Sr3Nb4O12 (space group Im-3) by ML-PBEsol + SOC → room-temperature resistivity 14.9 μΩ-cm
a-In₂O₃-SnO₂-Al₂O₃-ZnO (molar ratio 38.7:42.3:7.3:11.7) by ML-r2SCAN meta-GGA (remark: a learned potential made the glass) → static relative permittivity 15.0
Ag2PbCuTe3S (space group Pmmm), (100) surface by ML-r²SCAN+rVV10 → surface energy γ 0.39 J/m2
Mg₂Ag₂SeSF₂ (space group P4mm) by ML-r2SCAN meta-GGA (remark: without LO-TO splitting) → highest-frequency Γ mode without LO–TO splitting 389 cm⁻¹
melt-quenched amorphous Si35.7B1.9O38.7N23.7 by ML-r²SCAN with HSE06's shift (remark: a learned potential made the glass; this method failed a lab check) → predicted Tauc gap energy E_T 5.29 eV
Zr-La-Nb compound ZrLa₃Nb₄ (space group Cmmm) by ML-PBEsol + SOC → room-temperature resistivity 82 μΩ-cm
palladium telluride Pd₃Te₂ (space group P2₁3) by ML-r2SCAN meta-GGA → room-temperature resistivity 43.1 μΩ-cm
ScFe4Ga (space group F-43m) by ML-r2SCAN meta-GGA → plasma frequency ω_p 3.34 eV
Pt3Hf on amorphous HfSiO4 by ML-r2SCAN meta-GGA (remark: a learned potential made the glass) → unrelaxed work of adhesion 1.22 J/m2
Mg-Cr-Al compound MgCr₂Al (space group P6₃/mmc) by ML-DFT (PBEsol) → formation energy per atom 0.21 eV/atom
Ca2Ta2O7 (space group Cmcm) by ML-HSE06 hybrid DFT → high-frequency dielectric constant ε_∞ 3.95
P63/mmc V2AlC(0001) on Pn-3m Cu2O(110) by ML-r²SCAN+rVV10 (remark: this method failed a lab check) → work of separation 4.19 J/m2